Machine-learning estimates, not calculations

ML-estimated r2SCAN+rVV10 gives SmRh (110) on LiTl (111) an ideal work of separation of 1.72 J/m^2. ML-estimated r2SCAN+rVV10 gives BaWO₄ (101) on PdF₄ (110) an ideal work of separation of 0.73 J/m^2. ML-estimated r2SCAN+rVV10 predicts that PdTe₂ (0001) on Ta₂GaC (0001) has an ideal work of separation of 2.74 J/m^2. ML-estimated r2SCAN+rVV10 gives V₅Si₃ (101) on OsSb₂ (010) (remark: this method failed a lab check: work of separation) an ideal work of separation of 2.59 J/m^2. ML-estimated r2SCAN+rVV10 gives P-3m1 AgScSe2(10-10) on P-3m1 MgBr2(0001) an ideal work of separation of 0.18 J/m^2. ML-estimated r2SCAN+rVV10 gives Ti₅Si₃ (101̄0) on NiSi (111) an ideal work of separation of 4.38 J/m^2. ML-estimated r2SCAN+rVV10 predicts that cubic CdS (100) on Cu₂ZnSiTe₄ (001) has an ideal work of separation of 1.22 J/m^2. ML-estimated r2SCAN+rVV10 gives Fe₃Si (110) on Al (111) an ideal work of separation of 3.35 J/m^2. ML-estimated r2SCAN+rVV10 gives NiSi (011) on Ni (111) an ideal work of separation of 3.79 J/m^2. ML-estimated r2SCAN+rVV10 predicts that NbGe₂ (101̄0) on BiSe₂ (100) (remark: this method failed a lab check: work of separation) has an ideal work of separation of 1.8 J/m^2. ML-estimated r2SCAN+rVV10 gives rhombohedral LaAlO₃ (101̄4) on CuCl (110) an ideal work of separation of 0.79 J/m^2. ML-estimated r2SCAN+rVV10 predicts that CuSe₂ (101) on VB (010) has an ideal work of separation of 3.88 J/m^2.